Estimates from a network trained on simulations for materials that may not exist

compound, theory, density [g/cm³]
amorphous La71Si15Ti14 oxide, an ML model of a learned potential, 5.47
non-crystalline As25Sb20Te22Se33, an ML model of a learned potential, 5.10